# ML estimates for known or invented materials

ML-r2SCAN+rVV10 run on 1L-GaS contacted by Os (0001) finished: W_ad (unrelaxed) = 1.03 J/m²
ML-r2SCAN+rVV10 run on 1L-h-BN contacted by Sn (101) finished: W_ad (unrelaxed) = 0.27 J/m²